Neural-network predictions for known or invented materials:

Compound; Space group; System; Functional; Remark; Result
HfCoC; P-62m, hexagonal; -; ML-DFT-r2SCAN; -; estimated band gap 0.00 eV
amorphous Hf0.51Zr0.49O0.858N0.761; -; -; ML-r²SCAN+rVV10; a learned potential made the glass; density 7.86 g/cm³
Cs2LiCu5Se6; Pc, monoclinic; -; ML-DFT-HSE06; -; estimated band gap 0.00 eV
SiC; P63mc, hexagonal; P(C) center; ML-DD-RSH-CAM; further charges may be stable; transition level above valence band (+1/0) 3.20 eV
K3CaMg5Al3P8; P1, triclinic; v(P) center, in the growth that favours it most; ML-r²SCAN+rVV10 with HSE06 band edges; further charges may be stable; formation energy with Fermi level in mid gap 1.26 eV
amorphous Ga9Te72Se19; -; -; ML-r²SCAN+rVV10; a learned potential made the glass; density 5.45 g/cm³
CdZnSe2; I-42d, tetragonal; Al(Zn) center; ML-DFT-HSE06; further charges may be stable; transition level above valence band (+1/0) 1.89 eV
interface between Al3Ru and amorphous Al2O3, with 4.5 interfacial O atoms per nm²; -; -; ML-DFT-r2SCAN; a learned potential made the glass; unrelaxed work of separation 2.81 J/m²
RaSrNi2H8; Pmm2, orthorhombic; -; ML-DFT-r2SCAN; -; shear modulus 29.0 GPa
Al7Zn7Sn5Pt6Au14; R3m, rhombohedral; -; ML-DFT-r2SCAN; -; plasma energy in r2SCAN 5.10 eV
Y4SeS2; Cmcm, orthorhombic; (130) slab; ML-r²SCAN+rVV10; -; surface energy 0.89 J/m²
Ru on a SiGe(100) substrate; -; -; ML-r²SCAN with HSE06 band edges; this method failed a lab check; electron barrier 0.71 eV